formula & space group & system & functional & remark & result \\
\hline
glassy (MgO)$_{0.61}$(ZrO$_2$)$_{0.39}$ & - & - & ML-r²SCAN with HSE06's shift & a learned potential made the glass; this method failed a lab check & estimated optical gap E$_{opt}$ from Tauc extrapolation 5.29 eV \\
K(110) on Hf-terminated SrHfO$_3$(010) & - & - & ML-r²SCAN+rVV10 & this method failed a lab check & interfacial work of separation 0.71 J m⁻² \\
Ru3Rh on amorphous SiO2 & - & - & ML-DFT (r2SCAN) & a learned potential made the glass & unrelaxed W$_{sep}$ 0.79 J m⁻² \\
Nb6NiSe2 & P-62m & - & ML-DFT (r2SCAN) & - & formation energy per atom -0.35 eV per atom \\
LaAl$_{0.5}$Y$_{0.5}$O$_3$–NaNbO$_3$ heterointerface grown on SrZr$_{0.75}$Sn$_{0.25}$O$_3$(001) & - & - & an ML model of a dielectric-dependent hybrid with spin–orbit coupling & this method failed a lab check & valence band offset of the first layer with respect to the second layer -0.34 eV \\
K$_5$TlBi$_4$Se$_2$S$_8$ & R-3m & - & ML-r²SCAN+rVV10 & - & incompressibility 41.9 GPa \\
ML SnSe/NiSi$_2$(110) & - & - & ML-r²SCAN+rVV10 with HSE06 band edges & this method failed a lab check & Schottky barrier height for electrons 0.92 eV \\
SrAg$_{10}$Fe$_2$ & Fmmm & - & ML-DFT (r2SCAN) & - & estimated E$_{gap}$ 0.00 eV \\
a-SiO$_2$/(Ti,Ra)O$_x$/a-HfO$_2$ (Ti:Ra = 75:25 in the interlayer) & - & - & ML-DFT (r2SCAN) & a learned potential made the glass; this method failed a lab check; the HfO2 is largely crystalline & threshold voltage shift ΔV$_{th}$ -0.479 V \\
beta-Hf & - & vacancy-mediated Hf self-diffusion, path: the easiest & ML-r²SCAN on a learned potential's paths & - & diffusion energy barrier 0.54 eV \\
glassy (Ta$_2$O$_5$)$_{0.351}$(TiO$_2$)$_{0.5}$(HfO$_2$)$_{0.149}$ & - & - & ML-r²SCAN+rVV10 & a learned potential made the glass & ΔE$_f$ -3.19 eV per atom \\
La$_4$PdTe$_3$ & Cmmm & - & ML-r²SCAN+rVV10 & - & plasma energy 2.12 eV \\
DyAlZnTe$_2$Se$_2$ & P2$_1$2$_1$2$_1$ & - & ML-DFT (r2SCAN) & - & electron effective mass 0.74 m_0 \\
interface between Ni$_3$B and AlSb(001) & - & - & ML-DFT (r2SCAN) & - & interfacial energy γ 0.70 J m⁻² \\
ThAgMg & P6$_3$/mmc & (11-24) facet & ML-DFT (r2SCAN) & - & surface formation energy 1.09 J m⁻² \\
a-Zn0.65Sn0.3Ga0.05O1.325 & - & - & ML-r²SCAN+rVV10 & a learned potential made the glass & density 6.02 g/cc \\
Zn$_{11}$Lu$_{24}$CdO$_{48}$ & Imm2 & - & ML-hybrid DFT (HSE06) & - & estimated E$_{gap}$ 4.07 eV \\
Bi$_3$SO$_2$F$_3$ & Cmcm & - & ML-DD-r²SCANH & - & estimated E$_{gap}$ 2.67 eV \\
glassy Sb$_{24}$Te$_{41}$Se$_{35}$ (at.%) & - & - & ML-r²SCAN+D3 & a learned potential made the glass & estimated E$_g$ excluding tail states 0.94 eV \\
glassy (SnO$_2$)$_{0.895}$(Al$_2$O$_3$)$_{0.105}$ & - & - & ML-r²SCAN with HSE06's shift & a learned potential made the glass; this method failed a lab check & estimated optical gap E$_{opt}$ from Tauc extrapolation 2.45 eV \\
RhCu3Al6 & R3 & - & ML-DFT (r2SCAN) & - & estimated E$_{gap}$ 0.00 eV \\
interface between V$_3$B$_2$ and Si(100), with interfacial Sb & - & - & ML-r²SCAN with HSE06 band edges & this method failed a lab check & Schottky barrier height for electrons 0.39 eV \\
KIn$_2$S$_3$Cl & P4$_3$32 & - & ML-DFT (r2SCAN) & - & ε$_∞$ (r2SCAN) 4.48 \\
amorphous SiO2/HfO2 with an oxide layer of 50% Dy and 50% Te & - & - & ML-DFT (r2SCAN) & a learned potential made the glass; this method failed a lab check; the HfO2 is largely crystalline & threshold voltage shift ΔV$_{th}$ -0.483 V \\
film of Cu$_3$Au(100) on AlSb(110) & - & - & ML-r²SCAN+rVV10 with HSE06 band edges & this method failed a lab check & Schottky barrier height for electrons 0.96 eV \\
InGaN$_2$(100) [wurtzite (11-20)]/Sr$_2$Si(001) junction & - & - & ML-r²SCAN+rVV10 with HSE06 band edges & - & valence band offset of the film with respect to the substrate -1.34 eV \\
Ta & Im-3m & dilute limit of Rh doping & ML-DFT (r2SCAN) & - & enthalpy of dissolution of the solute from its elemental form -1.49 eV \\
SiS$_2$(100)/MgF$_2$(110) junction & - & - & ML-r²SCAN+rVV10 with HSE06 band edges & - & valence band offset of the film with respect to the substrate 4.45 eV \\
monolayer SnSe on Cu(100) & - & - & ML-r²SCAN+rVV10 & - & unrelaxed work of adhesion 1.19 J m⁻² \\
CsHg$_2$AlTe$_4$ & P3$_1$21 & (0001) facet & ML-DFT (r2SCAN) & - & IP 4.40 eV \\
Pnma HfSi(210) on Fm-3m BaTe(100) & - & - & ML-r²SCAN+rVV10 with HSE06 band edges & this method failed a lab check & Schottky barrier height for electrons 0.64 eV \\
Cmc2_1 disilicon dinitride oxide (100)/P4/mmm potassium tetrachloroplatinate (201) interface & - & - & ML-r²SCAN+rVV10 & this method failed a lab check & interfacial work of separation 0.93 J m⁻² \\